Crystal	Space group	Theory	Formation energy with SOC [eV atom⁻¹]
Au2O2(SO4)	Pc, No. 7	ML-r2SCAN	-0.6
RbGe3S3Cl5	P-6m2, No. 187	ML-r²SCAN+rVV10	-1.0